ML estimates:

With ML-r²SCAN, we obtain for Fe3CoB3 (space group C2/c) a heat of formation of -0.23 eV per atom.